Output of a DFT surrogate for materials that may not exist (not first-principles results)

LaMg₆Ta₂Mn₃N₁₂ (space group P2/m), (001) facet | an ML model of the study of adsorption in HSE06 (starting from r2SCAN's structures) | adsorption energy of H by HSE06 -0.7 eV
In0.3125Ga0.6875As0.1875Sb0.8125/In0.4375Ga0.5625As0.4375Sb0.5625 on GaSb(001) | ML-HSE06 with spin–orbit coupling (remark: this method failed a lab check) | hole barrier from the first layer into the second 0.2 eV
Si₀.₉Sc₀.₁OxNy glass (N/(N+O) = 0.12) | ML-DFT (r2SCAN) (remark: a learned potential made the glass) | predicted gap with tail states 3.7 eV
K₂Au₂SnS₄ (space group P1̄), point defect N_S, Δμ at the growth limit of lowest defect ΔHf | ML-r2SCAN+rVV10 with HSE06 band edges (remark: further charges may be stable) | formation energy with Fermi level in mid gap 3.4 eV
RbSrMgNpO6 (space group P-1) | ML-DFT-PBEsol | shear modulus 48 GPa
KNiU₂S₄ (space group Cmcm) | ML-rev-vdW-DF2 | predicted band gap 0.0 eV
Mn3Zn3RuAu5 (space group Pmmm) | ML-DFT (r2SCAN) | bulk modulus 136 GPa
W₀.₅₉B₀.₄₁O₂.₃₈₅ glass | ML-r2SCAN+rVV10 (remark: a learned potential made the glass) | Young's modulus 36 GPa